A fitted model's guesses for possibly hypothetical materials:

Tl incorporated on the Cd sublattice (Tl_Cd) in Cu₂CdSiTe₃S (space group Cm, monoclinic) (in the growth that favours it most) was studied in ML-r2SCAN with HSE06 band edges (remark: further charges may be stable), where its defect formation energy E^f for a mid-gap Fermi level equals 0.66 eV.
Within an ML model of the study of a defect (r2SCAN, against HSE06's band edges, with one trapped carrier's self-interaction removed), Mg incorporated on the Nd sublattice (Mg_Nd) in Nd₂WO₆ (space group P4₃32, cubic) (remark: further charges may be stable) is found to have an E_form (mid-gap Fermi level, growth conditions favoring the defect) of 1.19 eV.
Within ML-r2SCAN+rVV10 with HSE06 band edges, H incorporated on the Te sublattice (H_Te) in Ag₂ZnSnTe₄ (space group I4̄, tetragonal) (in the growth that favours it most) (remark: further charges may be stable) is found to have a defect formation energy E^f for a mid-gap Fermi level of 2.04 eV.
Within ML-r2SCAN with HSE06 band edges, Li incorporated on the Zn sublattice (Li_Zn) in MgZn₂O₃ (space group Imm2, orthorhombic) (in the growth that favours it most) (remark: further charges may be stable) is found to have a defect formation energy E^f for a mid-gap Fermi level of 0.88 eV.